Machine-learning estimates, not calculations

Compound  Space group  Case  Functional  Result
Hf0.5Zr0.5O2 in hafnia's polar orthorhombic form, with Hf and Zr in alternate (001) planes  -  substitutional Ta on the Zr sublattice paired with interstitial H  ML-predicted HSE06  energy released by the reaction Ta_Zr(+1) + H_i(+1) → Ta_Zr–H_i(+2) -0.12 eV
rutile SnO2  -  Ti at a site normally held by Sn directly beside Ti at a site normally held by Sn  estimated HSE06  binding energy (positive if they attract) (Ti_Sn(+1) + Ti_Sn(+1) → Ti_Sn–Ti_Sn(+2)) 0.26 eV
wurtzite GaN  -  C on N's site next to Hf on Ga's site  estimated HSE06  E_B (neutral) 2.91 eV
zinc-blende GaSb  F-43m  one Te atom in place of a host Sb atom and a single Se atom replacing Sb on neighbouring sites  ML-estimated HSE06  binding energy (positive if they attract) (Se_Sb(+1) + Te_Sb(+1) → Se_Sb–Te_Sb(+2)) -0.17 eV
zinc-blende GaAs  -  nearest-neighbor pair of an extra, interstitial N atom and a Co_i interstitial  estimated HSE06  complex binding energy for total charge 0 0.96 eV
tetragonal SrTiO3  -  Al_Sr-K_Ti complex  estimated HSE06  pair binding energy for a Fermi level at the conduction band's bottom 0.67 eV
bulk 2H-MoS2  -  complex of Lu on the Mo site and Se on the S site  estimated HSE06  binding energy for all-neutral constituents -0.09 eV
silicon  -  Au at a site normally held by Si in the first coordination shell of one N atom in an interstitial position  estimated HSE06  binding energy (positive if they attract) (between neutral defects) 1.46 eV